Predictions of a model fitted to DFT for known or invented materials (not simulated directly)

[ML-r2SCAN meta-GGA] crystalline ZrWC2 on amorphous ZrO2 (remark: a learned potential made the glass; this method failed a lab check): effective work function = 3.93 eV
[ML-r²SCAN+rVV10 with HSE06 band edges] LiCl(100) [Fm-3m]/SrZrO3(001) [Pnma] heterointerface: valence offset (film less substrate) = -0.67 eV
[ML-r²SCAN+U] monoclinic CaMnP4O12 [C2/c] (remark: without LO-TO splitting): top optical phonon = 1330 cm-1
[ML-HSE06 with spin–orbit coupling] In0.125Al0.75Ga0.125As–Al0.1875Ga0.8125As0.75P0.25 heterointerface, (001) orientation, at the in-plane lattice constant of GaAs (remark: this method failed a lab check): hole barrier from the first layer into the second = -0.19 eV
[ML-r²SCAN+rVV10] Al0.54Hf0.35Sc0.11O0.67N0.67 glass (remark: a learned potential made the glass): formation energy = -2.45 eV/atom
[ML-r2SCAN meta-GGA] orthorhombic Ti6Zn3In3N7 [Pmmm]: energy of formation = -1.16 eV/atom
[ML-r²SCAN+rVV10] FePt(001) [P4/mmm]/Ga2O3(10-11) [R-3c] (remark: this method failed a lab check): work of separation = 2.44 J/m²
[ML-r²SCAN+rVV10] La0.59Ge0.41O0.8N0.603 glass (remark: a learned potential made the glass): density = 5.84 g/cm³
[ML-HSE06 hybrid DFT] Hf2TiO5 [Pca21]: estimated band gap = 1.42 eV
[ML-r²SCAN+rVV10] 41ZnO·38SiO2·21MgO glass (remark: a learned potential made the glass): formation energy = -2.49 eV/atom
[ML-r²SCAN and r²SCAN+rVV10] tetragonal Ca4Sn2W3S15 [I-4m2]: static permittivity = 9.7
[ML-r2SCAN meta-GGA] Co54Nb20B26 glass (remark: a learned potential made the glass): density = 8.27 g/cm³
[ML-r2SCAN meta-GGA] LiMgGeOsO6 [Pnn2], (100) surface: surface energy = 1.33 J/m2
[ML-r²SCAN+rVV10] BaSr5As4 [P-3m1], (0001) surface: surface energy = 0.55 J/m2
[ML-r2SCAN meta-GGA] monoclinic SrThWN4 [P21/m]: mean electron mass = 1.18 m_e
[ML-r²SCAN with HSE06 band edges] AgZn2GaSe4 [I-42m], Ga on Ag's site (remark: further charges may be stable): transition level above valence band (0/-1) = 2.10 eV
[ML-r²SCAN with HSE06's shift] Al59S41 glass (remark: a learned potential made the glass; this method failed a lab check): estimated Tauc gap = 2.48 eV
[ML-r2SCAN meta-GGA] cubic ordered Mg0.25Zn0.75O [P-43m] (remark: without LO-TO splitting): top optical phonon = 549 cm-1
[ML-r2SCAN meta-GGA] tetragonal KLiZnH4 [I-42m]: mean electron mass = 0.69 m_e
[ML-r²SCAN+rVV10] CaB2O4(001) [Pbcn]/TiAl(101) [P4/mmm] (remark: this method failed a lab check): work of separation = 0.94 J/m²
[ML-r2SCAN meta-GGA] In4Fe3Co [P4/mmm]: shear modulus = 45.5 GPa
[ML-r2SCAN meta-GGA] TaNi2 on Si(001), with segregated Se: interface energy = 0.31 J/m²
[ML-r2SCAN meta-GGA] cubic TiIrAs [F-43m]: energy of formation = -0.97 eV/atom
[ML-r2SCAN meta-GGA] rhombohedral Y2SiAt2 [R-3m], (01-12) surface plane: surface energy = 0.32 J/m2